These calculated values have been blurred a little, so none is exact

approximate HSE06 gives a single C atom replacing O paired with S on the O sublattice at nearest-neighbour distance in monoclinic HfO2 (remark: C_O–S_O(+4) may not be converged; a level of C_O–S_O may be missing) a +4/+2 level relative to the VBM of 2.53 eV. approximate HSE06 predicts that a Ti_Ga substitution beside carbon at an oxygen site in β-Ga2O3 has a transition level above valence band (+3/+1) of 1.4 eV.